ML estimates for real and hypothetical materials.

monoclinic SrSiO3(11-1) covered by cubic BaZrO3(100)
functional: ML-r2SCAN+rVV10 with HSE06 band edges
valence offset (film less substrate): 1.48 eV